Surrogate-model predictions

{"compound": "monoclinic ZrO2", "system": "Li interstitial beside a missing Zr atom", "method": "ML-HSE06", "remark": "shallow levels aren't counted", "transition level above valence band (+1/-1) [eV]": 1.56}
{"compound": "wurtzite GaN", "system": "Mo on the Ga sublattice immediately neighbouring Be substituting for Ga", "method": "ML-HSE06", "remark": "shallow levels aren't counted", "(0/-1) level measured from the valence band maximum [eV]": 2.95}
{"compound": "tetragonal SrTiO3", "space_group": "I4/mcm", "system": "Cd_Sr-Ge_Ti pair", "method": "ML-HSE06", "remark": "shallow levels aren't counted", "E(+1/0) − E_VBM [eV]": 0.42}
{"compound": "ferroelectric orthorhombic HfO2", "system": "Na_Hf-O_i pair", "method": "estimated HSE06", "remark": "shallow levels aren't counted", "E(0/-1) − E_VBM [eV]": 1.21}
{"compound": "wurtzite AlN", "space_group": "P63mc", "system": "Mg on Al's site next to interstitial Cr", "method": "ML-estimated HSE06", "remark": "shallow levels aren't counted", "0/-1 level, VBM-referenced [eV]": 4.52}
{"compound": "4H-SiC", "system": "first-neighbour pair formed by substitutional Se on the C site and the Na_C substitutional defect", "method": "ML-HSE06", "remark": "shallow levels aren't counted", "transition level above valence band (+2/+1) [eV]": 0.83}
{"compound": "beta-Si3N4", "system": "Ga in place of one N atom next to S replacing a N atom", "method": "ML-estimated HSE06", "remark": "shallow levels aren't counted", "position of the 0/-1 level above the VBM [eV]": 4.04}
{"compound": "α-Al2O3", "space_group": "R-3c", "system": "interstitial Co directly beside one Ga atom in place of a host Al atom", "method": "surrogate HSE06", "remark": "shallow levels aren't counted", "E(-1/-2) − E_VBM [eV]": 7.91}
{"compound": "α-quartz SiO2", "system": "Zn on Si's site next to interstitial N", "method": "estimated HSE06", "remark": "shallow levels aren't counted", "position of the -1/-2 level above the VBM [eV]": 5.61}
{"compound": "wurtzite ZnO", "space_group": "P63mc", "system": "nearest-neighbour pair of the In_Zn substitutional defect and interstitial Be", "method": "ML-HSE06", "remark": "shallow levels aren't counted", "transition level above valence band (+3/+1) [eV]": 2.27}
{"compound": "rutile SnO2", "system": "Al on Sn's site next to La on Sn's site", "method": "ML-predicted HSE06", "remark": "shallow levels aren't counted", "energy of the -1/-2 transition above the valence band top [eV]": 1.65}
{"compound": "bulk hexagonal BN", "system": "nearest-neighbor pair of interstitial Ni and a Be atom at an interstitial site", "method": "surrogate HSE06", "remark": "shallow levels aren't counted", "ε(0/-1) referenced to the valence band edge [eV]": 4.97}
{"compound": "molybdenite (MoS2)", "space_group": "P63/mmc", "system": "tungsten atom occupying a molybdenum site beside rhenium at a molybdenum site", "method": "ML-estimated HSE06", "remark": "shallow levels aren't counted", "transition level above valence band (+1/0) [eV]": 0.98}
{"compound": "cubic ZnS", "system": "La on Zn's site next to interstitial Ni", "method": "ML-HSE06", "remark": "shallow levels aren't counted", "+2/+1 level relative to the VBM [eV]": 0.98}
{"compound": "zinc-blende GaAs", "space_group": "F-43m", "system": "Fe on Ga's site next to interstitial O", "method": "surrogate HSE06", "remark": "shallow levels aren't counted", "location of ε(0/-1) above the valence band edge [eV]": 0.5}
{"compound": "hafnon, HfSiO4", "system": "N_i-Ni_i complex", "method": "estimated HSE06", "remark": "shallow levels aren't counted", "transition level above valence band (+1/0) [eV]": 3.1}
{"compound": "HfZrO4", "space_group": "Pc", "system": "P_Zr-Re_Hf complex, an ordered alloy", "method": "surrogate HSE06", "remark": "shallow levels aren't counted", "ε(-1/-2) referenced to the valence band edge [eV]": 4.62}
{"compound": "SiGe, ordered as zinc blende (the real alloy is random)", "system": "Ga on the Si site paired with a Sc atom occupying a Ge site", "method": "surrogate HSE06", "remark": "shallow levels aren't counted", "energy of the -1/-2 transition above the valence band top [eV]": 0.46}
{"compound": "bixbyite Sc2O3", "system": "Ag_Sc-In_Sc pair", "method": "estimated HSE06", "remark": "shallow levels aren't counted", "ε(+2/+1) above the valence band maximum [eV]": 0.14}
{"compound": "bixbyite In2O3", "space_group": "Ia-3", "system": "P on the In sublattice in the first coordination shell of F occupying one O site", "method": "estimated HSE06", "remark": "shallow levels aren't counted", "+3/+1 thermodynamic level (from VBM) [eV]": 2.2}
{"compound": "bulk 2H-WSe2", "system": "Li_W substitution paired with molybdenum at a tungsten site", "method": "ML-predicted HSE06", "remark": "shallow levels aren't counted", "thermodynamic -2/-3 level above the valence band [eV]": 1.13}
{"compound": "monoclinic Ga2O3", "system": "copper in place of one gallium atom next to zirconium at a gallium site", "method": "ML-estimated HSE06", "remark": "shallow levels aren't counted", "location of ε(+1/0) above the valence band edge [eV]": 1.3}
{"compound": "2H-WS2", "space_group": "P63/mmc", "system": "Si on S's site next to interstitial vanadium (V, which isn't a vacancy)", "method": "ML-predicted HSE06", "remark": "shallow levels aren't counted", "E(0/-) - E_VBM [eV]": 1.41}
{"compound": "zinc-blende InP", "space_group": "F-43m", "system": "La substituting for In paired with a single Ag atom replacing In at nearest-neighbour distance", "method": "surrogate HSE06", "remark": "shallow levels aren't counted", "location of ε(-1/-2) above the valence band edge [eV]": 0.6}